Predictions of a model fitted to DFT for materials that may not exist (not simulated directly).

* Zr3Si2/GaN(0001) metal-semiconductor junction: ML-r2SCAN with HSE06 band edges (remark: this method failed a lab check) Schottky barrier to the conduction band 0.45 eV
* ScLaSe2S (C2/m, monoclinic): ML-r2SCAN, averaged at 300 K, over all directions avg. mh* 0.57 m0
* GaZnAgTe3 (010) (Cm, monoclinic): an ML model of the study of adsorption in HSE06+D4 (starting from r2SCAN+rVV10's structures) S adsorption energy (HSE06+D4) 0.35 eV
* chalcopyrite CaGeN2(110)/orthorhombic Si2N2O(110): ML-r2SCAN+rVV10 with HSE06 band edges band offset VBM(CaGeN2) − VBM(Si2N2O) 1.09 eV
* Si0.5Ge0.5/Ge heterojunction, pseudomorphic on Si0.53125Ge0.46875(001): ML-HSE06 + SOC (remark: this method failed a lab check) band offset VBM(Si0.5Ge0.5) − VBM(Ge) -0.54 eV
* Ce(001)/Nb2O5(111) interface: ML-r2SCAN+rVV10 with HSE06 band edges Schottky barrier to the conduction band 0.26 eV
* PbIn3Ti16La3Sr (F-43m, cubic): ML-r2SCAN resistivity ρ at 300 K 221 μΩ cm
* Pt2Te3 on Ge(111): ML-r2SCAN with HSE06 band edges (remark: this method failed a lab check) Schottky barrier to the conduction band 0.68 eV
* P63/mmc Tm(10-10) on Pnma GeS(100): ML-r2SCAN+rVV10 with HSE06 band edges (remark: this method failed a lab check; 4f levels left out) Schottky barrier to the conduction band 0.54 eV
* FeGaO3 (R3c, rhombohedral): ML-HSE06, on the structure from r2SCAN+U+rVV10 clamped-ion dielectric permittivity ε(∞) 4.83
* In0.375Ga0.625P0.375Sb0.625/In0.5Al0.5As heterojunction, pseudomorphic on In0.535Al0.465As(110): ML-HSE06 + SOC (remark: this method failed a lab check) band offset CBM(In0.5Al0.5As) − CBM(In0.375Ga0.625P0.375Sb0.625) -0.08 eV
* β-Al0.5In0.25Ga1.25O3/β-Al1.5In0.25Ga0.25O3 heterojunction, pseudomorphic on β-Al0.5In0.5GaO3(010): an ML model of a dielectric-dependent hybrid + SOC (remark: this method failed a lab check) band offset CBM(β-Al1.5In0.25Ga0.25O3) − CBM(β-Al0.5In0.25Ga1.25O3) 0.69 eV